formula & symmetry & functional & E$_{coh}$ per atom [eV/atom] \\
\hline
Al$_{2}$Tl$_{8}$GeF$_{18}$ & P$\bar{3}$m1 & ML-r2SCAN+rVV10 & 4.20 \\
Sr$_{2}$TiRuO$_{6}$ & I4/m & ML-r2SCAN meta-GGA & 5.93 \\
Mg$_{2}$SiNi$_{7}$Ag$_{5}$Sn & P$\bar{4}$m2 & ML-r2SCAN meta-GGA & 3.68 \\
Y$_{2}$MgSn$_{2}$P$_{4}$Au$_{9}$ & P1 & ML-r2SCAN meta-GGA & 3.90 \\
Zn$_{5}$Mn$_{2}$N$_{7}$ & Cc & ML-r2SCAN meta-GGA & 3.57 \\
Hf3Si & Cmcm & ML-r2SCAN meta-GGA & 6.52 \\
SrCaAlFe$_{5}$Si$_{4}$ & Fmmm & ML-r2SCAN meta-GGA & 4.44 \\
Pt$_{3}$S$_{2}$O$_{2}$ & Fd$\bar{3}$m & ML-r2SCAN meta-GGA & 4.51 \\
NaAg$_{5}$Cl$_{6}$ & C2/m & ML-r2SCAN meta-GGA & 2.80 \\
CsAgInCl$_{6}$ & C2 & ML-r2SCAN+rVV10 & 2.98 \\
lead diselenide (PbSe$_{2}$) & Pbca & ML-r2SCAN meta-GGA & 2.96 \\
YMoGe$_{3}$ & P6$_{3}$/mmc & ML-r2SCAN meta-GGA & 4.68 \\
BaSiAuCu2 & P4/nmm & ML-r2SCAN+rVV10 & 4.10 \\
Ca$_{3}$Si$_{3}$O$_{8}$(OH)$_{2}$ & Fdd2 & ML-r2SCAN meta-GGA & 5.89 \\
Zn$_{5}$Cr$_{2}$N$_{7}$ & Cc & ML-r2SCAN meta-GGA & 3.72 \\
ordered Ga$_{0.25}$Al$_{0.75}$ & Pm$\bar{3}$m & ML-r2SCAN+rVV10 & 3.51 \\
Hf$_{3}$Ta$_{9}$Te$_{8}$PdRu$_{3}$ & I$\bar{4}$ & ML-r2SCAN+rVV10 & 6.30 \\
MnTa$_{3}$Se$_{8}$ & P$\bar{3}$m1 & ML-r2SCAN+rVV10 & 5.06 \\
Gd7DySi6O24 & R3 & ML-r2SCAN meta-GGA & 6.91 \\
VMgCu$_{4}$Ga$_{2}$ & P4/mmm & ML-r2SCAN meta-GGA & 3.55 \\
NaTlCl$_{3}$ & R$\bar{3}$ & ML-r2SCAN+rVV10 & 2.91 \\
NiZr2S4 & P-3m1 & ML-r2SCAN+rVV10 & 5.68 \\
K10Si5Te6Se4S5 & P-1 & ML-r2SCAN+rVV10 & 3.53 \\
LiTi$_{5}$Be$_{2}$Rh$_{6}$ & I4/mmm & ML-r2SCAN meta-GGA & 5.40 \\
LaYNi$_{2}$Te$_{5}$ & P2$_{1}$/m & ML-r2SCAN+rVV10 & 4.48 \\
hexagonal Fe$_3$HoB$_2$ & P6/mmm & ML-r2SCAN+rVV10 & 5.65 \\
Sr$_{3}$Cr$_{2}$Ga$_{3}$ & C2/m & ML-r2SCAN meta-GGA & 2.85 \\
CeYRhCu & Amm2 & ML-r2SCAN meta-GGA & 4.87 \\
Hf7B2As6 & P-3m1 & ML-r2SCAN meta-GGA & 6.04 \\
La$_{2}$GaSn & P2$_{1}$/m & ML-r2SCAN meta-GGA & 4.30 \\
Ti$_{4}$Sc$_{2}$CoBi$_{2}$ & I4/mmm & ML-r2SCAN meta-GGA & 4.35 \\
Pt$_{7}$ScGe$_{2}$ & I4/mmm & ML-r2SCAN meta-GGA & 5.89 \\